Learned estimates of DFT results for possibly hypothetical materials (not simulated directly)

crystal; symmetry; system; theory; remark; result
K2Na4Sr2S5; P42/mnm; Mg on Na's site, in the growth that favours it most; ML-r²SCAN with HSE06 band edges; further charges may be stable; energy of defect formation with the Fermi level at the gap centre -0.52 eV
Mg2GeSiN4; Pmn21; interstitial O; an ML model of the study of a defect (r²SCAN, against HSE06's band edges); further charges may be stable; E_f(defect) at EF = (EV + EC)/2 for the most favorable chemical potentials 4.53 eV
InAl3As4; P-43m; germanium replacing arsenic, defect formation energy minimized over growth conditions; ML-r²SCAN with HSE06 band edges; further charges may be stable; energy of defect formation with the Fermi level at the gap centre 0.62 eV
MgZnSe2; Pna21; antisite selenium on the magnesium sublattice, defect formation energy minimized over growth conditions; ML-r²SCAN with HSE06 band edges; further charges may be stable; energy of defect formation with the Fermi level at the gap centre 1.59 eV
YScNi2Bi2; Pm; carbon replacing scandium; an ML model of the study of a defect (r²SCAN, against HSE06's band edges); further charges may be stable; E_f(defect) at EF = (EV + EC)/2 for the most favorable chemical potentials 3.69 eV
La3In10CuO20; P1; oxygen interstitial, defect formation energy minimized over growth conditions; ML-r²SCAN with HSE06 band edges; further charges may be stable; energy of defect formation with the Fermi level at the gap centre 1.09 eV
magnesium germanium nitride; Pna21; boron replacing germanium, defect formation energy minimized over growth conditions; ML-r²SCAN with HSE06 band edges; further charges may be stable; energy of defect formation with the Fermi level at the gap centre 2.34 eV
Zn2InPS2; P3m1; B on In's site; an ML model of the study of a defect (r²SCAN, against HSE06's band edges); further charges may be stable; E_f(defect) at EF = (EV + EC)/2 for the most favorable chemical potentials 1.24 eV